Estimated by a model fitted to DFT

When P4/mmm BaNb4O6(001) deposited on Cmc2_1 Sr2Nb2O7(010) is calculated with ML-estimated r2SCAN+rVV10 (remark: this method failed a lab check: work of separation), the W_sep is 1.2 J m-2. We ran ML-estimated r2SCAN+rVV10 on I4/mmm Sr4P2O(101) on P-3m1 CaMg2Bi2(10-11) and found that its W_sep is 1.3 J m-2. When I4/mmm Pt2Si(100) deposited on I4/mmm Ba3In2O6(001) is calculated with ML-estimated r2SCAN+rVV10 (remark: this method failed a lab check: work of separation), the W_sep is 1.3 J m-2. When Cmcm LaRh(111) deposited on P3_221 SiO2(10-11) is calculated with ML-estimated r2SCAN+rVV10 (remark: this method failed a lab check: work of separation), the W_sep is 2.8 J m-2. We ran ML-estimated r2SCAN+rVV10 on I4/mmm NbPd3(001) deposited on Im-3m K(111) and found that its W_sep is 1.3 J m-2. When P6_3/mmc Ti2GaN(0001) deposited on Pm-3m TmMg(100) is calculated with ML-estimated r2SCAN+rVV10, the W_sep is 3.1 J m-2. When P4_2/mnm CrO2(101) deposited on Pnma SrCaGe(100) is calculated with ML-estimated r2SCAN+rVV10 (remark: this method failed a lab check: work of separation), the W_sep is 2.7 J m-2. We ran ML-estimated r2SCAN+rVV10 on P6_3/mmc Sm(0001) deposited on P6_3/mcm Hf5Si3(10-10) and found that its W_sep is 2.9 J m-2. When Fd-3m Pd13Te3(111) deposited on P-3m1 Sb2Te(0001) is calculated with ML-estimated r2SCAN+rVV10, the W_sep is 2 J m-2. We ran ML-estimated r2SCAN+rVV10 on P4/mmm FePt(001) on P21/m Nb2Se3(10-1) and found that its W_sep is 2.1 J m-2. We ran ML-estimated r2SCAN+rVV10 on R-3m PdCoO2(01-12) on P63/mmc NiSb(10-11) and found that its W_sep is 1.8 J m-2. When Cmcm ScGe2(021) deposited on P4mm BaTiO3(100) is calculated with ML-estimated r2SCAN+rVV10 (remark: this method failed a lab check: work of separation), the W_sep is 1.4 J m-2. When P6_3/mmc Zr3Al3C5(0001) deposited on R-3m RbTmO2(10-14) is calculated with ML-estimated r2SCAN+rVV10 (remark: this method failed a lab check: work of separation), the W_sep is 1.5 J m-2. We ran ML-estimated r2SCAN+rVV10 on Fd-3m NdPt2(110) on Pm-3m AuZn(110) and found that its W_sep is 2.8 J m-2. We ran ML-estimated r2SCAN+rVV10 on Fm-3m HoAs(100) deposited on R3m NiS(11-20) and found that its W_sep is 1.4 J m-2. When Fm-3m NdS(100) deposited on P4/mmm BaNb4O6(001) is calculated with ML-estimated r2SCAN+rVV10, the W_sep is 2.1 J m-2.